monoclinic Sc2TiO5 (P2/c, No. 13), (211) slab, from the bulk band edges by ML-hybrid DFT (HSE06) -> ionization energy 7.75 eV
monoclinic InMoO3 (P2_1, No. 4), (101) slab, from the bulk band edges by ML-r2SCAN+U -> ionization energy 5.08 eV
tetragonal Sr2FeCrAsO3 (P4/nmm, No. 129), (111) slab, from the bulk band edges by ML-hybrid DFT (HSE06) -> ionization energy 3.53 eV
monoclinic AcLaTaGeAs2O12 (Cm, No. 8), (31-2) slab, from the bulk band edges by ML-DFT (r2SCAN) -> ionization energy 5.67 eV
tetragonal CaHfN2 (P4/nmm, No. 129), (101) slab, from the bulk band edges by ML-DFT (r2SCAN) -> ionization energy 3.37 eV
tetragonal ErSF (P4/nmm, No. 129), (101) slab, from the bulk band edges by ML-DFT (r2SCAN) (remark: 4f levels left out) -> ionization energy 6.64 eV
trigonal Ba3CrY2O9 (P-3m1, No. 164), (10-10) slab, from the bulk band edges by ML-hybrid DFT (HSE06) -> ionization energy 5.58 eV
triclinic Zn3Nb2S8 (P-1, No. 2), (100) slab, from the bulk band edges by ML-hybrid DFT (HSE06) -> ionization energy 6.34 eV
HgZnTe2 (Pmn21), (100) surface, from the bulk band edges by ML-hybrid DFT (HSE06) -> ionization energy 5.28 eV
CaF2 (Fm-3m), (111) surface, from the bulk band edges by ML-hybrid DFT (HSE06) -> ionization energy 9.58 eV
beta-NaTiP2O7, (110) slab, from the bulk band edges by ML-r2SCAN+U -> ionization energy 4.99 eV
orthorhombic CaYAgSe2Te (Cmcm, No. 63), (001) slab, from the bulk band edges by ML-hybrid DFT (HSE06) -> ionization energy 5.27 eV
triclinic FrPH (P1, No. 1), (10-2) slab, from the bulk band edges by ML-r2SCAN+rVV10 -> ionization energy 3.01 eV
CrS4 (C2/c), (10-1) surface, from the bulk band edges by ML-hybrid DFT (HSE06) -> ionization energy 5.68 eV
CaZrGeO5 (C2/c), (110) surface, from the bulk band edges by ML-DFT (r2SCAN) -> ionization energy 7.53 eV
trigonal SrMn2F6 (P-31m, No. 162), (0001) slab, from the bulk band edges by ML-hybrid DFT (HSE06) -> ionization energy 6.05 eV
orthorhombic YGaO3 (Pnma, No. 62), (100) slab, from the bulk band edges by ML-DFT (r2SCAN) -> ionization energy 7.09 eV
triclinic ordered Cs2Pu3I1.5Br9.5 (P-1, No. 2), (1-10) slab, from the bulk band edges by ML-r2SCAN+rVV10 -> ionization energy 5.13 eV
cubic CdMn3S4 (P-43m, No. 215), (210) slab, from the bulk band edges by ML-hybrid DFT (HSE06) -> ionization energy 6.75 eV
trigonal Sr2Sn (P321, No. 150), (10-12) slab, from the bulk band edges by ML-DFT (r2SCAN) -> ionization energy 2.61 eV
AgInSiSe4 (I-4), (130) surface, from the bulk band edges by ML-hybrid DFT (HSE06) -> ionization energy 6.77 eV
orthorhombic In3TaTe4 (Pnma, No. 62), (102) slab, from the bulk band edges by ML-hybrid DFT (HSE06) -> ionization energy 4.86 eV
Mn2GeO5 (P-1), (011) surface, from the bulk band edges by ML-r2SCAN+U -> ionization energy 6.42 eV
monoclinic InV3O9 (C2/c, No. 15), (10-1) slab, from the bulk band edges by ML-hybrid DFT (HSE06) -> ionization energy 9.99 eV